Estimated by a model fitted to DFT

elemental silicon (Si), chlorine–lithium defect pair (Cl_{i}–Li_{i}) | ML-estimated HSE06 (remark: shallow levels aren't counted) | trap level Et − Ev (+1/0) 0.82 eV
4H-carborundum, nitrogen–sodium defect pair (N_{i}–Na_{i}) | ML-predicted HSE06 (remark: shallow levels aren't counted) | trap level Et − Ev (+2/+1) 0.45 eV
gallium monophosphide (GaP), zirconium–oxygen defect pair (Zr_{Ga}–O_{i}) | ML-predicted HSE06 (remark: shallow levels aren't counted) | trap level Et − Ev (0/-1) 2.1 eV
ordered Hf0.5Zr0.5O2 (Pc), copper–strontium defect pair (Cu_{Zr}–Sr_{Hf}), ordered alloy structure | ML-HSE06 (remark: shallow levels aren't counted) | trap level Et − Ev (-2/-3) 1.71 eV
α-Al2O3 (R-3c), Ga on Al's site next to interstitial Fe | ML-predicted HSE06 (remark: shallow levels aren't counted) | trap level Et − Ev (+1/0) 4.88 eV
zinc monoxide (ZnO), aluminum–nitrogen defect pair (Al_{Zn}–N_{i}) | surrogate HSE06 (remark: shallow levels aren't counted) | trap level Et − Ev (+2/+1) 0.35 eV
cubic indium sesquioxide, boron–germanium defect pair (B_{In}–Ge_{In}) | ML-HSE06 (remark: shallow levels aren't counted) | trap level Et − Ev (+2/+1) 0.58 eV
gallium mononitride (GaN), calcium–nickel defect pair (Ca_{Ga}–Ni_{i}) | surrogate HSE06 (remark: shallow levels aren't counted) | trap level Et − Ev (+1/0) 1.48 eV
fluorite calcium difluoride, vacancy–oxygen defect pair (V_{Ca}–O_{i}) | ML-HSE06 (remark: shallow levels aren't counted) | trap level Et − Ev (-1/-2) 2.91 eV
monoclinic zirconium oxide, nitrogen–oxygen defect pair (N_{i}–O_{i}) | ML-HSE06 (remark: shallow levels aren't counted) | trap level Et − Ev (-1/-3) 3.14 eV
alpha-quartz silicon(IV) oxide (P3221), fluorine–potassium defect pair (F_{i}–K_{i}) | ML-estimated HSE06 (remark: shallow levels aren't counted) | trap level Et − Ev (0/-2) 7.41 eV
HfO2 (Pca21), Ba on Hf's site next to W on Hf's site | surrogate HSE06 (remark: shallow levels aren't counted) | trap level Et − Ev (-2/-3) 5.12 eV